# ML estimates

With ML-HSE, we obtain for amorphous gallium-selenium (27 at.% Ga and 73 at.% Se) (remark: a learned potential made the glass) an estimated E$_{g}$ excluding tail states of 1.9 eV. With ML-HSE, we obtain for a-Ti$_{19.7}$Al$_{7.1}$Si$_{4.1}$Ta$_{3.1}$O$_{66}$ (remark: a learned potential made the glass) an estimated band gap including tail states of 4.1 eV. Calculations on amorphous Ta61Ca20Si14Ti5 oxide with ML-r²SCAN (remark: a learned potential made the glass) yield an estimated band gap including tail states of 3.6 eV. Calculations on a-Si$_{23}$La$_{12}$Ti$_{2.6}$O$_{48.7}$N$_{13.7}$ with ML-HSE (remark: a learned potential made the glass) yield an estimated band gap including tail states of 3.9 eV.